# Surrogate-model predictions for materials that may not exist

When a-B$_{2}$O$_{3}$-CaO (molar ratio 42.9:57.1) is calculated with ML-DFT-r2SCAN (remark: a learned potential made the glass), the zero-frequency dielectric constant is 8.1. We ran ML-r2SCAN+rVV10 on CaSb$_{2}$Te$_{4}$ in R-3m, no. 166 (remark: without LO-TO splitting) and found that its ω$_{max}$(Γ) is 207 cm⁻¹. We ran ML-DFT-r2SCAN on Mn$_{5}$InSb$_{2}$IrRh$_{8}$ in Immm, no. 71 and found that its rigidity modulus is 83 GPa. When the junction between β-Al$_{1.25}$In$_{0.5}$Ga$_{0.25}$O$_{3}$ and β-(Al$_{x}$Ga$_{1-x}$)$_{2}$O$_{3}$ (x = 0.75) grown on β-Ga$_{2}$O$_{3}$(001) is calculated with an ML model of a dielectric-dependent hybrid + SOC (remark: this method failed a lab check), the conduction band offset E$_{c}$(β-Al$_{1.5}$Ga$_{0.5}$O$_{3}$) − E$_{c}$(β-Al$_{1.25}$In$_{0.5}$Ga$_{0.25}$O$_{3}$) is 0.80 eV. When the Ca$_{3}$CuRhO$_{6}$ (11-20) surface in R-3c, no. 167 is calculated with ML-DFT-r2SCAN, the surface energy is 1.07 J/m². We ran ML-r2SCAN+rVV10 on the NbN (100)/ML WSi$_{2}$N$_{4}$ junction and found that its unrelaxed work of separation W$_{sep}$ is 0.57 J/m². We ran ML-DFT-r2SCAN on a-SiO$_{2}$-SrO-TiO$_{2}$-Al$_{2}$O$_{3}$ (molar ratio 61.9:27.4:9.1:1.5) (remark: a learned potential made the glass) and found that its form. energy is -3.08 eV/atom. We ran ML-r2SCAN with HSE06's shift on a-TeO$_{2}$-SiO$_{2}$-TiO$_{2}$ (molar ratio 46:40:14) (remark: a learned potential made the glass; this method failed a lab check) and found that its estimated band gap energy by the Tauc method is 3.80 eV. We ran ML-r2SCAN with HSE06 band edges on a TaB/AlN (000-1) Schottky junction (remark: this method failed a lab check) and found that its n-type barrier height is 1.90 eV. When the KF (100)/Mg$_{2}$Sn (110) interface, coincidence cell 2 is calculated with ML-r2SCAN+rVV10 (remark: this method failed a lab check), the ideal work of separation (W$_{sep}$) is 0.45 J/m². When diffusion of interstitial sulfur in CdBeS$_{2}$ in Pmc2$_{1}$, no. 26 (path: the easiest) is calculated with ML-HSE06 on a learned potential's paths, the E$_{mig}$ is 0.57 eV. We ran ML-DFT-r2SCAN on a-SiO$_{2}$ covered by crystalline MoTiN$_{2}$ (remark: a learned potential made the glass) and found that its unrelaxed work of separation is 0.83 J/m². When the MgAlSbSe (012) surface in Pca2$_{1}$, no. 29 is calculated with ML-r2SCAN+rVV10, the ionization energy is 5.41 eV. When the RbSnTe$_{2}$ (310) surface in I-43m, no. 217 is calculated with ML-DFT-r2SCAN, the ionization energy is 4.33 eV. We ran ML-r2SCAN on a learned potential's paths on diffusion of interstitial copper in ScCu$_{2}$Ga in Fm-3m, no. 225 (path: the easiest) and found that its E$_{mig}$ is 0.01 eV. When a CuAu (110)/Sm$_{2}$O$_{2}$S (01-11) stack is calculated with ML-r2SCAN+rVV10 with HSE06 band edges (remark: this method failed a lab check; 4f levels left out), the n-type barrier height is 1.59 eV.